{"formula": "a-ZrNbB (atomic ratio Zr:Nb:B = 76:20:4)", "xc": "ML-r2SCAN meta-GGA", "remark": "a learned potential made the glass", "per-atom formation energy [eV per atom]": 0.1}
{"formula": "a-FeSnB (atomic ratio Fe:Sn:B = 57:10:33)", "xc": "ML-r2SCAN meta-GGA", "remark": "a learned potential made the glass", "per-atom formation energy [eV per atom]": 0.1}
{"formula": "amorphous Mg43Zr35Si14La8 oxide", "xc": "ML-r²SCAN+rVV10", "remark": "a learned potential made the glass", "per-atom formation energy [eV per atom]": -3.3}
{"formula": "melt-quenched amorphous Si–Sr–O–N (29.9 at.% Si, 6.1 at.% Sr, 60.1 at.% O and 3.8 at.% N)", "xc": "ML-r²SCAN+rVV10", "remark": "a learned potential made the glass", "per-atom formation energy [eV per atom]": -2.9}
{"formula": "amorphous Ti50Si21La17Hf12 oxide", "xc": "ML-r²SCAN+rVV10", "remark": "a learned potential made the glass", "per-atom formation energy [eV per atom]": -3.4}
{"formula": "melt-quenched amorphous Al–La–Hf–O (15.2 at.% Al, 12.5 at.% La, 10.2 at.% Hf and 62 at.% O)", "xc": "ML-r²SCAN+rVV10", "remark": "a learned potential made the glass", "per-atom formation energy [eV per atom]": -3.6}
{"formula": "a-FeBP (atomic ratio Fe:B:P = 72:13:15)", "xc": "ML-r2SCAN meta-GGA", "remark": "a learned potential made the glass", "per-atom formation energy [eV per atom]": -0.1}
{"formula": "amorphous Ge53Al30Ga17 oxide", "xc": "ML-r²SCAN+rVV10", "remark": "a learned potential made the glass", "per-atom formation energy [eV per atom]": -2.1}
{"formula": "melt-quenched amorphous InSiSbP (atomic ratio In:Si:Sb:P = 47:18:12:23)", "xc": "ML-r²SCAN+rVV10", "remark": "a learned potential made the glass", "per-atom formation energy [eV per atom]": -0.1}
{"formula": "amorphous Mg46Ge5Se49", "xc": "ML-r²SCAN+rVV10", "remark": "a learned potential made the glass", "per-atom formation energy [eV per atom]": -1.2}
{"formula": "melt-quenched amorphous SbTeSe (atomic ratio Sb:Te:Se = 36:30:34)", "xc": "ML-r²SCAN+rVV10", "remark": "a learned potential made the glass", "per-atom formation energy [eV per atom]": -0.1}
{"formula": "melt-quenched amorphous InTeSeH (atomic ratio In:Te:Se:H = 29:12:44:15)", "xc": "ML-r²SCAN+rVV10", "remark": "a learned potential made the glass", "per-atom formation energy [eV per atom]": -0.4}
{"formula": "melt-quenched amorphous Ta–Ti–Ge–O (13.4 at.% Ta, 11.8 at.% Ti, 5.9 at.% Ge and 68.9 at.% O)", "xc": "ML-r²SCAN+rVV10", "remark": "a learned potential made the glass", "per-atom formation energy [eV per atom]": -2.9}
{"formula": "amorphous Ge25Sb19Te56", "xc": "ML-r²SCAN+rVV10", "remark": "a learned potential made the glass", "per-atom formation energy [eV per atom]": 0.0}
{"formula": "melt-quenched amorphous GePS (atomic ratio Ge:P:S = 35:19:46)", "xc": "ML-r²SCAN+rVV10", "remark": "a learned potential made the glass", "per-atom formation energy [eV per atom]": -0.1}
{"formula": "melt-quenched amorphous Si–W–O–N (23.9 at.% Si, 10.3 at.% W, 40.1 at.% O and 25.7 at.% N)", "xc": "ML-r²SCAN+rVV10", "remark": "a learned potential made the glass", "per-atom formation energy [eV per atom]": -1.9}
{"formula": "amorphous Nb63Bi31Si6 oxide", "xc": "ML-r²SCAN+rVV10", "remark": "a learned potential made the glass", "per-atom formation energy [eV per atom]": -2.5}
{"formula": "melt-quenched amorphous GeTeSe (atomic ratio Ge:Te:Se = 29:10:61)", "xc": "ML-r²SCAN+rVV10", "remark": "a learned potential made the glass", "per-atom formation energy [eV per atom]": -0.2}
{"formula": "amorphous Si81H19 at 2.196 g/cm³", "xc": "ML-r²SCAN+rVV10", "remark": "a learned potential made the glass", "per-atom formation energy [eV per atom]": 0.2}
{"formula": "melt-quenched amorphous Zn38.7In9.1O52.3", "xc": "ML-r²SCAN+rVV10", "remark": "a learned potential made the glass", "per-atom formation energy [eV per atom]": -1.6}
{"formula": "melt-quenched amorphous Te26.3Ti5.4La2O66.3", "xc": "ML-r²SCAN+rVV10", "remark": "a learned potential made the glass", "per-atom formation energy [eV per atom]": -1.6}
{"formula": "melt-quenched amorphous Nb–Ti–La–O (13.4 at.% Nb, 13.1 at.% Ti, 5.4 at.% La and 68 at.% O)", "xc": "ML-r²SCAN+rVV10", "remark": "a learned potential made the glass", "per-atom formation energy [eV per atom]": -3.2}
{"formula": "melt-quenched amorphous In20.6Ga12.4Sn5.8O61.2", "xc": "ML-r²SCAN+rVV10", "remark": "a learned potential made the glass", "per-atom formation energy [eV per atom]": -1.8}
{"formula": "melt-quenched amorphous Si–Zr–O–N (27.9 at.% Si, 12.5 at.% Zr, 17.3 at.% O and 42.3 at.% N)", "xc": "ML-r²SCAN+rVV10", "remark": "a learned potential made the glass", "per-atom formation energy [eV per atom]": -1.8}
{"formula": "melt-quenched amorphous Bi–B–Al–Zr–O (18.2 at.% Bi, 13.8 at.% B, 5.1 at.% Al, 2.4 at.% Zr and 60.5 at.% O)", "xc": "ML-r²SCAN+rVV10", "remark": "a learned potential made the glass", "per-atom formation energy [eV per atom]": -2.1}
{"formula": "melt-quenched amorphous In–W–Zn–O (16.2 at.% In, 11.4 at.% W, 6.9 at.% Zn and 65.5 at.% O)", "xc": "ML-r²SCAN+rVV10", "remark": "a learned potential made the glass", "per-atom formation energy [eV per atom]": -2.0}
{"formula": "melt-quenched amorphous TaTeSe (atomic ratio Ta:Te:Se = 36:45:19)", "xc": "ML-r²SCAN+rVV10", "remark": "a learned potential made the glass", "per-atom formation energy [eV per atom]": -0.4}
{"formula": "melt-quenched amorphous MoSiCH (atomic ratio Mo:Si:C:H = 7:13:72:8, ρ = 2.376 g/cm³)", "xc": "ML-r²SCAN+rVV10", "remark": "a learned potential made the glass", "per-atom formation energy [eV per atom]": 0.4}
{"formula": "a-NiZrAl (atomic ratio Ni:Zr:Al = 82:14:4)", "xc": "ML-r2SCAN meta-GGA", "remark": "a learned potential made the glass", "per-atom formation energy [eV per atom]": -0.2}
{"formula": "amorphous Hf54Si46 oxide", "xc": "ML-r²SCAN+rVV10", "remark": "a learned potential made the glass", "per-atom formation energy [eV per atom]": -3.3}
{"formula": "amorphous Al10As29S41Se20", "xc": "ML-r²SCAN+rVV10", "remark": "a learned potential made the glass", "per-atom formation energy [eV per atom]": -0.3}
{"formula": "amorphous Al56Si22Hf22 oxynitride with 50% N", "xc": "ML-r²SCAN+rVV10", "remark": "a learned potential made the glass", "per-atom formation energy [eV per atom]": -2.3}